Estimated by a model fitted to DFT

| Crystal | Space group | Case | Method | Remark | Result |
|---|---|---|---|---|---|
| quartz (silica) | P3221 | substitutional P impurity at the O site complexed with a substitutional Sc impurity at the Si site | ML-estimated HSE | shallow levels aren't counted | E(+/0) - E_VBM 2.77 eV |
| baddeleyite-type hafnium oxide | - | substitutional N impurity at the O site complexed with a N interstitial defect | ML-estimated HSE | shallow levels aren't counted | E(6+/4+) - E_VBM 0.53 eV |
| α-quartz germanium dioxide | P3121 | substitutional F impurity at the O site complexed with a Cr interstitial defect | surrogate HSE | shallow levels aren't counted | E(+/0) - E_VBM 4.18 eV |
| carbon | Fd-3m | substitutional Ga complexed with a Co interstitial defect | surrogate HSE | shallow levels aren't counted | acceptor ionization energy (0/-) 4.99 eV |
| sapphire (alumina) | - | substitutional Cl impurity at the O site complexed with a substitutional Sr impurity at the Al site | ML-predicted HSE | shallow levels aren't counted | E(2+/+) - E_VBM 0.48 eV |
| silicon | - | F interstitial defect complexed with a Mn interstitial defect | surrogate HSE | shallow levels aren't counted | E(+/0) - E_VBM 0.61 eV |